README: all listed values are machine-learned estimates of what the stated method would give and should not be cited as calculations or measurements. Some random noise has been added.

With the ML-estimated HSE06 functional, the binding energy (positive if they attract) (between neutral defects) for a vacancy of O next to As on Mg's site in MgO (Fm-3m) works out to about 3.0 eV.
Within the ML-estimated HSE06 approximation, the binding energy for neutral pair from neutral constituents (positive means attraction) for a pair made of a Ti-for-Zr substitution and a W interstitial in zircon (ZrSiO4) takes the value 1.8 eV.
Our ML-estimated HSE06 estimate of the binding energy (positive if they attract) (between neutral defects) for a bismuth–hydrogen defect pair (Bi$_{Si}$–H$_{C}$) in zinc-blende carborundum is 3.7 eV.
The ML-estimated HSE06 prediction for the pairing energy (neutral pair from neutral constituents, energy cost of separating the pair) of the (Br(Te) + Tiᵢ) complex in zincblende cadmium(II) telluride (F-43m, No. 216) is 0.59 eV.
Applied to a vacancy of O next to interstitial Mo in HfSiO4 (I41/amd), ML-estimated HSE06 gives the E_bind (neutral defects, energy released on pairing) as about 3.54 eV.
